Task: estimate the ML-r2SCAN with HSE06 band edges result for Nb3Rh on Si(111), with segregated Li (remark: this method failed a lab check).
Answer: electron Schottky barrier 0.39 eV

Task: estimate the ML-r2SCAN with HSE06 band edges result for Ni4B3 deposited on GaN(0001) (remark: this method failed a lab check).
Answer: electron Schottky barrier 1.34 eV